Estimates, from a fitted model

# ML-estimated forbidden gap [eV]; ML-estimated mean atomic volume [Å³ per atom]; ML-estimated enthalpy of formation ΔH_f [eV/atom]
Rb4TcPbCl10 | 2.15 30.1 -1.71
Cu0.85Mg0.15O | 1.39 10.60 -1.08
Bi3Mo(BrO2)3 (P63/m, No. 176) | 2.51 18.91 -1.41
CsY7Se11 | 1.79 29.0 -2.12
Ge(GaSe2)2 | 1.99 25.2 -0.61
Y2Se3 (yttrium(III) selenide) | 2.22 27.8 -2.14
YCu0.7Mn0.3TeO | 1.46 18.81 -2.05
RbNa5Te3 (P42/mnm, No. 136) | 2.51 34.0 -1.10
Na2ZnSiTe4 | 1.51 28.8 -0.64
Mn4Ta1.98Nb0.02O9 | 3.43 11.67 -2.56
ScGaCaO4 | 5.32 12.75 -3.21
Gd2FeAlO6 | 2.74 11.07 -3.22
CaGeP2 | 1.80 22.4 -0.66
W0.74Se0.41Mo0.26S1.59 | 1.95 18.28 -0.87
GaCuN2 | 1.25 11.16 -0.08
Cu0.97Pr0.08Ga1.9O4 | 2.61 10.25 -1.89
Ba6Al4Bi14O33 | 2.76 16.40 -2.04
CsSb15Br6O23 | 3.08 19.54 -1.44
Rb2Mg3Se4 | 3.55 28.8 -1.51
BaBiTe2.96Se0.04 | 0.33 36.2 -0.89
P0.47GaAs0.53 | 1.98 21.5 -0.46
In1.47Ga0.53HgSe4 | 1.58 27.2 -0.57
BaPrAgS3 | 2.45 25.2 -1.87
SrCa2O3 | 6.29 14.88 -3.23